Predictions of a model fitted to DFT for real and hypothetical materials.

We ran ML-DD-RSH-CAM on substitutional C on the N site (C_N) in Mg2SnGeN4 (space group Pmn21, no. 31) (remark: further charges may be stable) and found that its (−/0) defect level above the top of the valence band is 2.41 eV.
We ran ML-r2SCAN+rVV10 on a-C0.32B0.25Si0.24N0.19 (2.914 g/cc) (remark: a learned potential made the glass) and found that its modulus of elasticity in tension is 319 GPa.
When a Nd2SeS2(011) slab (space group Pnma, no. 62) is calculated with ML-r²SCAN (remark: 4f levels left out), the ionization potential (IP) is 5.68 eV.
When Fm-3m BaSe(100) on I41/a SrMoO4(112) is calculated with ML-r2SCAN+rVV10 with HSE06 band edges, the VBO (BaSe relative to SrMoO4) is 3.06 eV.
When Zr3Nb4CrGa4Fe4 (space group F-43m, no. 216) is calculated with ML-r²SCAN, the predicted band gap Eg is 0.00 eV.
When MgNiAs2O7 (space group P21/c, no. 14) is calculated with ML-r2SCAN+U, the mh* is 12.5 m_0.
We ran ML-r²SCAN on a (101)-oriented surface of zinc palladium hafnium nitride (Zn15PdHf16N32) (space group I-4m2, no. 119) and found that its surface energy per unit area is 1.66 J/m2.
When amorphous Sn72Ta13Sr12Zn3 oxide is calculated with ML-r2SCAN+rVV10 (remark: a learned potential made the glass), the dens. is 6.50 g/cm³.
When KHTeOF4 (space group P21, no. 4) is calculated with ML-r²SCAN, the static dielectric constant is 6.20.
When aluminium telluride (Al2Te3) (space group Cm, no. 8) is calculated with ML-r2SCAN+rVV10 (remark: without LO-TO splitting), the highest optical phonon frequency at Γ is 375 cm-1.
We ran ML-HSE06 with spin–orbit coupling on the gallium nitride/In0.25Al0.375Ga0.375N heterojunction on In0.125Ga0.875N(0001) (remark: this method failed a lab check) and found that its CBO (In0.25Al0.375Ga0.375N relative to GaN) is -0.19 eV.
We ran an ML model of a dielectric-dependent hybrid with spin–orbit coupling on the SrHfxTi1−xO3 (x = 0.5)/BaxSr1−xZrO3 (x = 0.5) heterojunction on NdScO3(001) (remark: this method failed a lab check) and found that its CBO (Ba0.5Sr0.5ZrO3 relative to SrHf0.5Ti0.5O3) is 0.56 eV.